Neither calculated nor measured, every value below is a machine-learned model's estimate of what the named method would find. Some random noise has been added.

At the ML-r2SCAN level, the bulk-to-interface segregation energy for an extra O atom between lattice sites at the interface between Zr5Pb3 and Si(001) (remark: an idealized interface) is -1.52 eV.
Estimated dopant segregation energy for substitutional As sitting between the LaGe film and the Ge(001) surface (remark: an idealized interface) (ML-r2SCAN): about -1.3 eV.
If ML-r2SCAN is used for Ni at an interstitial site sitting between the Ni3Ge (Cu3Au type) film and the Ge(110) surface (remark: an idealized interface), the resulting interface segregation energy (lowest-energy interface site minus semiconductor bulk site) is about -1.46 eV.
For amorphous Ba0.8La0.2O1.1 on Si(001) with one Ni atom in an interstitial position at the interface (remark: an idealized interface; a learned potential made the glass), the ML-r2SCAN dopant segregation energy (positive if the dopant prefers the semiconductor interior to every interface site) is about -0.9 eV.
The ML-r2SCAN interfacial dopant segregation energy for Te on the Ge sublattice at the plane of contact between Nb5Si3 and Ge(001) (remark: an idealized interface) is -2.31 eV.
Applied to interstitial O at the junction of Gd3Si5 (AlB2 type with ordered vacancies) and SiGe(110) (remark: an idealized interface), ML-r2SCAN gives the dopant segregation energy (positive if the dopant prefers the semiconductor interior to every interface site) as -3.1 eV.
Evaluating the best-site segregation energy (interface minus semiconductor interior) for the Ni interstitial at the plane of contact between amorphous Al0.5Ca0.5O0.91N0.23 and Si3Ge(001) (remark: an idealized interface; a learned potential made the glass) with ML-r2SCAN gives 0.0 eV.
For an interstitial Ta atom at an interface site in the GdSi/Si(110) stack (remark: an idealized interface), the interface segregation energy (lowest-energy interface site minus semiconductor bulk site) at the ML-r2SCAN level of theory is -3.2 eV.
ML-r2SCAN segregation energy (final minus initial energy as the dopant leaves the semiconductor interior for the best interface site) for the S-on-Si substitution at the interface of Si(110) with an overlayer of BaGe6 (remark: an idealized interface): -1.7 eV.
Density functional theory with ML-r2SCAN puts the segregation energy per atom (most stable interface position minus a position inside the semiconductor) for one Al atom in place of a host Si atom at the interface that Si(001) forms with amorphous HfSiO4 (remark: an idealized interface; a learned potential made the glass) at -0.57 eV.
Using ML-r2SCAN, we find that the interface segregation energy for substitutional Be on the Si site at the junction of Yb (fcc) and Si(001) (remark: an idealized interface) is -1.92 eV.
If ML-r2SCAN is used for a substitutional Te atom at the Si(001) face beneath a layer of amorphous Nb2O5 (remark: an idealized interface; a learned potential made the glass), the resulting segregation energy (negative when the best interface site is more stable than a site inside the semiconductor) is -0.5 eV.
Applied to Er3Si5 (AlB2 type with ordered vacancies) on Ge(001) with an extra Ru atom between lattice sites at the interface (remark: an idealized interface), ML-r2SCAN gives the segregation energy (energy change on moving the dopant from inside the semiconductor to its most stable interface site) as -2.57 eV.
The ML-r2SCAN data give the segregation energy (negative when the best interface site is more stable than a site inside the semiconductor) for the Bi/SiGe(001) interface with one Li atom in an interstitial position (remark: an idealized interface) as -0.8 eV.
